## ScSbS (Pnma, orthorhombic)
ML-hybrid DFT (HSE06) results
predicted Eg: 0.00 eV

## Sn18H6F6N2O4 (P2_1/c, monoclinic), O vacancy (VO)
ML-DD-RSH-CAM results
remark: further charges may be stable
acceptor ionization energy (0/1-): 1.15 eV

## GdNiSn2(301) surface (Pnma, orthorhombic)
ML-DFT (r2SCAN) results
γ_surf: 0.99 J m⁻²

## Ac3BiS3 (P6222)
ML-r²SCAN+rVV10 results
effective hole mass: 0.59 m_e